ML-r2SCAN+rVV10 gives the Sb(0001)/Zr-ended SrZrO3(101) interface (remark: this method failed a lab check) a work of separation of 0.41 J/m².

ML-r2SCAN+rVV10 gives the Au(111)/HfSi(111) interface (remark: this method failed a lab check) a work of separation of 2.67 J/m².

ML-r2SCAN+rVV10 predicts that TiN(001) on LaPO4(001) (monazite structure) (remark: this method failed a lab check) has a work of separation of 0.82 J/m².

ML-r2SCAN+rVV10 predicts that the Au(001)/ScPO4(100) interface (remark: this method failed a lab check) has a work of separation of 0.55 J/m².

ML-r2SCAN+rVV10 gives Na(110) on Ti-ended Ti3AlC2(0001) (312 MAX structure) (remark: this method failed a lab check) a work of separation of 1.39 J/m².

ML-r2SCAN+rVV10 predicts that CuZn(110) on TiSi(001) (FeB structure) (remark: this method failed a lab check) has a work of separation of 2.68 J/m².

ML-r2SCAN+rVV10 predicts that the Na(110)/layered boron nitride-type BN(0001) interface (remark: this method failed a lab check) has a work of separation of 0.20 J/m².

ML-r2SCAN+rVV10 gives the Cu3Au(111)/Nb2C(01−12) interface (remark: this method failed a lab check) a work of separation of 3.17 J/m².

ML-r2SCAN+rVV10 gives the Mo(110)/PtSi(210) interface (remark: this method failed a lab check) a work of separation of 3.75 J/m².

ML-r2SCAN+rVV10 predicts that the Cu(111)/β-silicon nitride-type Si3N4(0001) interface (remark: this method failed a lab check) has a work of separation of 1.70 J/m².

ML-r2SCAN+rVV10 predicts that the Hf(0001)/B-ended TiB2(0001) interface (remark: this method failed a lab check) has a work of separation of 6.39 J/m².

ML-r2SCAN+rVV10 gives Re(0001) on YAlO3(001) (orthorhombic perovskite structure) (remark: this method failed a lab check) a work of separation of 1.70 J/m².

ML-r2SCAN+rVV10 gives the Zr(0001)/Li3PO4(110) interface (remark: this method failed a lab check) a work of separation of 0.90 J/m².

ML-r2SCAN+rVV10 gives the Sn(100)/MgF2(110) interface (remark: this method failed a lab check) a work of separation of 0.37 J/m².

ML-r2SCAN+rVV10 predicts that the Os(0001)/BaO-ended BaZrO3(001) interface (remark: this method failed a lab check) has a work of separation of 0.77 J/m².

ML-r2SCAN+rVV10 predicts that Cu(001) on GaPO4(01−12) (berlinite structure) (remark: this method failed a lab check) has a work of separation of 0.95 J/m².

ML-r2SCAN+rVV10 gives Zn(0001) on TiO2(001) (brookite structure) (remark: this method failed a lab check) a work of separation of 0.58 J/m².

ML-r2SCAN+rVV10 predicts that the CoAl(110)/LaOCl(001) interface (remark: this method failed a lab check) has a work of separation of 0.35 J/m².

ML-r2SCAN+rVV10 gives the Zn(0001)/TiSi-ended Ti5Si3(10−11) interface (remark: this method failed a lab check) a work of separation of 2.40 J/m².

ML-r2SCAN+rVV10 predicts that K(110) on ScB2(10−11) (aluminium diboride structure) (remark: this method failed a lab check) has a work of separation of 0.82 J/m².

ML-r2SCAN+rVV10 predicts that the Be(0001)/N-ended tungsten carbide-type TaN(10−12) interface (remark: this method failed a lab check) has a work of separation of 2.20 J/m².

ML-r2SCAN+rVV10 predicts that the Rh(001)/Sr-ended SrSnO3(010) interface (remark: this method failed a lab check) has a work of separation of 1.18 J/m².

ML-r2SCAN+rVV10 predicts that Cu3Au(111) on MgAl2O4(001) (spinel structure) (remark: this method failed a lab check) has a work of separation of 0.71 J/m².

ML-r2SCAN+rVV10 gives the Ni(001)/LiCl(001) interface (remark: this method failed a lab check) a work of separation of 0.56 J/m².

ML-r2SCAN+rVV10 gives the CuAu(101)/ScN(001) interface (remark: this method failed a lab check) a work of separation of 1.43 J/m².

ML-r2SCAN+rVV10 gives the Ni(001)/B-ended AlB2(0001) interface (remark: this method failed a lab check) a work of separation of 4.74 J/m².

ML-r2SCAN+rVV10 gives the Ir(001)/B-ended ZrB2(0001) interface (remark: this method failed a lab check) a work of separation of 5.81 J/m².

ML-r2SCAN+rVV10 predicts that Os(0001) on ZrO2(001) (baddeleyite structure) (remark: this method failed a lab check) has a work of separation of 1.71 J/m².

ML-r2SCAN+rVV10 gives Be(0001) on Zr-ended CaZrO3(010) (orthorhombic perovskite structure) (remark: this method failed a lab check) a work of separation of 1.27 J/m².

ML-r2SCAN+rVV10 predicts that the Sn(100)/TiB(101) interface (remark: this method failed a lab check) has a work of separation of 2.28 J/m².

ML-r2SCAN+rVV10 predicts that the Sn(100)/OsO2(110) interface (remark: this method failed a lab check) has a work of separation of 1.83 J/m².

ML-r2SCAN+rVV10 gives Zn(0001) on LaOBr(001) (matlockite structure) (remark: this method failed a lab check) a work of separation of 0.28 J/m².